# Surrogate-model predictions for real and hypothetical materials (not first-principles results)

With ML-r2SCAN+rVV10 shifted to the HSE06 gap, we obtain for CsBeP (C2/m) an onset of direct absorption at 10 per μm of 3.1 eV.
Calculations on Ca3Mo2Si4F14 (C2/c) with ML-r2SCAN+U shifted to the HSE06 gap yield an onset of direct absorption at 10 per μm of 3.4 eV.